Machine-learning estimates, not calculations

Compound; Method; Separation work [J m-2]
rhombohedral Al₂O₃(011̄2)/rhombohedral ZnPtF₆(123̄2) interface; ML-predicted r²SCAN+rVV10; 1.54
hexagonal Re(0001)/orthorhombic LaRh(010) interface; ML-predicted r²SCAN+rVV10; 2.74